Rough figures, taken from calculations and perturbed at random

approximate HSE06 predicts that the S<sub>C</sub>–C<sub>i</sub> pair in 4H-SiC [P6<sub>3</sub>mc] (remark: S_C–C_i(+3) is lower with its parts further apart; the host may rearrange around S_C–C_i(+3)) has an E<sub>bind</sub> (positive means attraction) for S<sub>C</sub><sup>2+</sup> + C<sub>i</sub><sup>+</sup> -> (S<sub>C</sub>-C<sub>i</sub>)<sup>3+</sup> of -1.88 eV.
approximate HSE06 gives Zn on Al's site next to interstitial Cu in alpha-Al2O3 [R-3c] (remark: Zn_Al–Cu_i(+2) can rearrange into a lower defect; Zn_Al–Cu_i can rearrange into a lower defect) an E<sub>bind</sub> (positive means attraction) for Fermi energy at the valence band edge of 0.16 eV.